Compound	Space group	Method	C13 [GPa]
Au2W2Zn22Ti	Immm	ML-r2SCAN	85
CdY7F23	Pm	ML-r2SCAN	73
Al2Ni4Y2Ca	C2/m	ML-r2SCAN	66
AlGaNi2Pt2Pd2	P-4m2	ML-r2SCAN	178
W2Bi4YLiO14	P21/m	ML-r2SCAN	48
Ca2La2GeO7	P-421m	ML-r2SCAN	71
Ti6Ge2Sb	P-62m	ML-r2SCAN	100
RhNbZr2	Imm2	ML-r2SCAN	108
ordered Sr0.5Ca0.5O2	P4/mmm	ML-r²SCAN+rVV10	46
MgBa2N2	Ibam	ML-r2SCAN	40
CuVSe2	P2	ML-r²SCAN+rVV10	37
CaY2Ge3Ir6	P-4	ML-r2SCAN	131